Machine-learning estimates, not calculations

* wurtzite zinc monoxide, migration of the nickel interstitial, neutral: ML-predicted DFT (r2SCAN) migration barrier 0.75 eV
* o-hafnium(IV) oxide (space group No. 29), indium–scandium complex (In_Hf–Sc_Hf): surrogate hybrid DFT (HSE06) binding energy (positive if they attract) (In_Hf(-1) + Sc_Hf(-1) → In_Hf–Sc_Hf(-2)) -0.14 eV
* C (space group Fd-3m), Ag on C's site next to Al on C's site: surrogate hybrid DFT (HSE06) binding energy (positive if they attract) (between neutral defects) 4.58 eV
* ZrO2 (space group P21/c), Nb migration by the interstitial mechanism, monoclinic, charge +2: estimated DFT (r2SCAN) migration barrier 2.55 eV
* 4H-SiC (space group P63mc), Al on Si's site next to interstitial F: estimated hybrid DFT (HSE06) binding energy (positive if they attract) (Al_Si(-1) + F_i(-1) → Al_Si–F_i(-2)) -0.27 eV
* beta-Ga2O3 (space group C2/m), interstitial Cu next to interstitial Cu: ML-hybrid DFT (HSE06) binding energy (positive if they attract) (Fermi level at mid-gap) -0.02 eV
* boron nitride (BN) (space group No. 216), germanium–iodine complex (Ge_B–I_N): estimated hybrid DFT (HSE06) binding energy (positive if they attract) (between neutral defects) 1.93 eV
* zinc-blende GaAs (space group F-43m), C on Ga's site next to interstitial Cr: ML-hybrid DFT (HSE06) (remark: shallow levels aren't counted) transition level above valence band (+1/0) 0.9 eV
* corundum (aluminum(III) oxide), lithium–tantalum complex (Li_Al–Ta_Al): estimated hybrid DFT (HSE06) (remark: shallow levels aren't counted) transition level above valence band (+2/+1) 0.48 eV
* α-quartz silicon(IV) oxide, copper–sodium complex (Cu_i–Na_i): estimated hybrid DFT (HSE06) (remark: shallow levels aren't counted) transition level above valence band (+2/0) 4.46 eV
* 2H-aluminium nitride, lithium–vacancy complex (Li_Al–V_Al): ML-predicted hybrid DFT (HSE06) binding energy (positive if they attract) (Li_Al(-2) + v_Al(-2) → Li_Al–v_Al(-4)) -1.43 eV
* hafnium zirconate (HfZrO4) (space group No. 7), rhenium–vacancy complex (Re_Hf–V_Zr), an ordered alloy: ML-predicted hybrid DFT (HSE06) binding energy (positive if they attract) (Re_Hf(+3) + v_Zr(-2) → Re_Hf–v_Zr(+1)) 1.42 eV